These calculated values have been blurred a little, so none is exact

4H-SiC (P63mc), nearest-neighbor pair of a vacancy on the Si site and a V_C vacancy / approximate HSE06 / energy of the 0/-1 transition below the conduction band bottom 1.48 eV
CaF2 (Fm-3m), Na_Ca-Na_Ca complex / approximate HSE06 / charge transition level (+1/0) below the conduction band minimum 8.95 eV
bixbyite In2O3, zirconium replacing an indium atom next to an oxygen atom at an interstitial site / approximate HSE06 / +2/+1 thermodynamic level below the CBM 2.55 eV
Hf0.5Zr0.5O2 in hafnia's polar orthorhombic form, with Hf and Zr in alternate (001) planes, Ta_Hf-V_O pair / approximate HSE06 / transition level below conduction band (-1/-2) 0.9 eV